Surrogate-model predictions

P4/mbm Mo3B2(110) on Fm-3m HfO2(110) | ML-r2SCAN+rVV10 (remark: this method failed a lab check: work of separation) | work of interfacial separation 2.05 J/m2
Im-3m Mo(110) on I4/mmm Gd2BiO2(101) | ML-r2SCAN+rVV10 | work of interfacial separation 2.13 J/m2
Pbam Ru5Si3(010) on Imma Ca3GeO(121) | ML-r2SCAN+rVV10 (remark: this method failed a lab check: work of separation) | work of interfacial separation 2.4 J/m2
TaSe3(001) [P21/m] grown on YB6(110) [Pm-3m] | ML-r2SCAN+rVV10 | work of interfacial separation 1.1 J/m2
Pnma GeSe(100) on Fm-3m KF(100) | ML-r2SCAN+rVV10 | work of interfacial separation 0.26 J/m2
Rh(110) [Fm-3m] grown on Ca2AsI(0001) [R-3m] | ML-r2SCAN+rVV10 (remark: this method failed a lab check: work of separation) | work of interfacial separation 0.91 J/m2
MnAs(10-10) [P63/mmc] grown on YSi2(10-11) [P6/mmm] | ML-r2SCAN+rVV10 | work of interfacial separation 1.32 J/m2
Os(0001)/TaN-terminated tungsten carbide-type TaN(10−11) | ML-r2SCAN+rVV10 (remark: this method has passed no lab check, and failed one on pairs that react) | work of separation (WoS) 4.06 J/m2
HoTl(110) [Pm-3m] grown on Rb2ZnCl4(010) [Pnma] | ML-r2SCAN+rVV10 (remark: this method failed a lab check: work of separation) | work of interfacial separation 0.57 J/m2
Mg(10-11) [P63/mmc] grown on Pt3Si(11-1) [C2/m] | ML-r2SCAN+rVV10 | work of interfacial separation 3.16 J/m2
NiGe(101) [Pnma] grown on MgBr2(0001) [P-3m1] | ML-r2SCAN+rVV10 (remark: this method failed a lab check: work of separation) | work of interfacial separation 0.25 J/m2
Zn2SnO4(001) [Imma] [spinel (100)] grown on TmOI(001) [P4/nmm] | ML-r2SCAN+rVV10 | work of interfacial separation 0.35 J/m2